formula & space group & system & theory & remark & result \\
\hline
TaSi$_{2}$/β-Ga$_{2}$O$_{3}$ ($\bar{2}$01) contact & - & - & ML-r2SCAN & - & interface energy E$_{int}$ 0.18 J/m² \\
crystalline Ni3Tc on amorphous Al2O3 & - & - & ML-r2SCAN & a learned potential made the glass; this method failed a lab check & Φ$_{m}$,eff 4.75 eV \\
Zn$_{2}$SnO$_{4}$ (101) [spinel (111)]/KYS$_{2}$ (10$\bar{1}$4) stack & - & - & ML-r2SCAN+rVV10 with HSE06 band edges & - & band offset VBM(Zn$_{2}$SnO$_{4}$) − VBM(KYS$_{2}$) -1.32 eV \\
glassy Al–Se–S (15 at.% Al, 83 at.% Se and 2 at.% S) & - & - & ML-r2SCAN+D3 & a learned potential made the glass & formation energy per atom -0.19 eV/atom \\
Mg-terminated cubic perovskite-structured KMgF$_{3}$ (001)–Zn (0001) interface & - & - & ML-r2SCAN+rVV10 with HSE06 band edges & - & Φ$_{Bn}$ 4.55 eV \\
glassy TaGeO$_{x}$ (Ta:Ge = 59:41) & - & - & ML-r2SCAN+rVV10 & a learned potential made the glass & density ρ 6.08 g/cm^3 \\
glassy Y-B-Si-O-N (cation ratio Y:B:Si = 46:29:25, N/(N+O) = 0.23) & - & - & ML-r2SCAN+rVV10 & a learned potential made the glass & modulus of elasticity in tension 99 GPa \\
ML InSe contacted by Mo (110) & - & - & ML-r2SCAN+rVV10 & - & rigid work of separation 4.13 J/m² \\
CsAsTe$_{2}$ & Pmc2$_{1}$ & - & ML-r2SCAN+rVV10 & - & effective mass of electrons 0.43 m₀ \\
BeSe & F-43m & Al on Be's site & ML-HSE06 & further charges may be stable & (+/0) CTL above the VBM 3.41 eV \\
interface of β-In$_{0.5}$Al$_{0.5}$GaO$_{3}$ with β-Ga$_{1.25}$Al$_{0.75}$O$_{3}$ (substrate: β-In$_{0.25}$Ga$_{1.75}$O$_{3}$(010)) & - & - & an ML model of a dielectric-dependent hybrid with spin–orbit coupling & this method failed a lab check & band offset VBM(β-Al$_{0.5}$In$_{0.5}$GaO$_{3}$) − VBM(β-Al$_{0.75}$Ga$_{1.25}$O$_{3}$) 0.14 eV \\
TiAgSmO$_{4}$(101) slab & P$\bar{4}$2$_{1}$m & - & ML-r2SCAN & 4f levels left out & VBM depth below vacuum 5.51 eV \\
C$_{5}$H$_{5}$ZrIN$_{3}$O$_{2}$ & P2$_{1}$/c & - & ML-r2SCAN+rVV10 & - & effective mass of electrons 6.9 m₀ \\
V$_{3}$Zn$_{2}$O$_{8}$ & P6$_{3}$mc & - & ML-r2SCAN & - & modulus of rigidity 59 GPa \\
In0.5625Al0.1875Ga0.25As/In0.625Al0.375As0.25P0.75 on InAs(001) & - & - & ML-HSE06 with spin–orbit coupling & this method failed a lab check & band offset VBM(In$_{0.5625}$Al$_{0.1875}$Ga$_{0.25}$As) − VBM(In$_{0.625}$Al$_{0.375}$As$_{0.25}$P$_{0.75}$) 0.24 eV \\
Ba$_{2}$Te$_{2}$Se$_{5}$ & P$\bar{1}$ & - & ML-HSE06 & - & optical permittivity ε$_{opt}$ 10.0 \\
LaLiTe$_{2}$ & P6$_{3}$mc & temperature: 300 & ML-r2SCAN & - & average lattice thermal conductivity κ$_{L}$ at room temperature without isotope scattering (Boltzmann transport equation, r2SCAN) 2.83 W/m·K \\
In$_{4}$GeS$_{8}$ & R3m & - & ML-HSEsol & - & estimated energy gap 0.82 eV \\
glassy As–S (44 at.% As and 56 at.% S) & - & - & ML-r2SCAN+D3 & a learned potential made the glass & estimated E$_{gap}$ (excl. tail states) 2.04 eV \\
Fe$_{2}$Na$_{2}$RbKCs$_{2}$F$_{12}$(2$\bar{1}$0) slab & P1 & - & ML-r2SCAN+U+rVV10 & - & VBM depth below vacuum 6.25 eV \\
AuCu$_{4}$Al$_{15}$Ti & I4/mmm & - & ML-r2SCAN & - & bulk modulus B$_{0}$ 108 GPa \\
interface of LaScO$_{3}$ with SrSn$_{0.75}$Hf$_{0.25}$O$_{3}$ (substrate: KTa$_{0.25}$Nb$_{0.75}$O$_{3}$(001)) & - & - & an ML model of a dielectric-dependent hybrid with spin–orbit coupling & this method failed a lab check & band offset CBM(SrHf$_{0.25}$Sn$_{0.75}$O$_{3}$) − CBM(LaScO$_{3}$) -1.40 eV \\
Mo(NO$_{3}$)$_{2}$·4H$_{2}$O & P$\bar{1}$ & - & ML-r2SCAN+U+rVV10 & - & hole effective mass m$_{p}$* 21.6 m₀ \\
Zr$_{2}$Y$_{2}$S$_{7}$ & Imm2 & S$_{\mathrm{Y}}$ center & ML-HSE06 & further charges may be stable & (0/−) CTL above the VBM 0.58 eV \\